Estimates for ideal, clean interfaces

Crystal & Method & Remark & Result \\
\hline
InGaO3(10-10) [P63/mmc] covered by SrGa2Te4(110) [Cccm] & ML-r²SCAN+rVV10 & - & work of interfacial separation 1.09 J/m² \\
Ni3N(0001) [P6322] covered by Zr(10-10) [P63/mmc] & ML-r²SCAN+rVV10 & - & work of interfacial separation 5.67 J/m² \\
Ce(001) bonded to Zr-terminated Zr2SnC(0001) & ML-r²SCAN+rVV10 & this method has passed no lab check, and failed one on pairs that react & work of separation (WoS) 2.62 J/m² \\
CaF2(110) [Fm-3m] covered by GaSb(110) [F-43m] & ML-r²SCAN+rVV10 & - & work of interfacial separation 0.26 J/m² \\
CoSn2(101) [I4/mcm] covered by TbHg(100) [Pm-3m] & ML-r²SCAN+rVV10 & - & work of interfacial separation 2.57 J/m² \\
Bi2GeTe4(0001) [R-3m] covered by BaMg2Bi2(0001) [P-3m1] & ML-r²SCAN+rVV10 & - & work of interfacial separation 0.35 J/m² \\
Si(111) [Fd-3m] covered by SrTe(100) [Fm-3m] & ML-r²SCAN+rVV10 & - & work of interfacial separation 0.94 J/m² \\
PtGeSe(010) [Pca21] covered by YPt3(110) [Pm-3m] & ML-r²SCAN+rVV10 & this method failed a lab check: work of separation & work of interfacial separation 2.25 J/m² \\